{"formula": "Cr4Ga7Ag3Au4S20", "sg": "Pm", "xc": "ML-r2SCAN meta-GGA", "B_0 [GPa]": 63}
{"formula": "a-Hf27.8Mg5.7La2.1O64.4", "xc": "ML-r2SCAN+rVV10", "remark": "a learned potential made the glass", "volumetric mass density [g/cm^3]": 8.60}